Surrogate-model predictions

ML-r²SCAN+rVV10 gives tetragonal CuGaSe2(110) with a hexagonal PtSb(10-11) overlayer (remark: this method failed a lab check: work of separation) an ideal work of separation (W_sep) of 1.1 J m-2.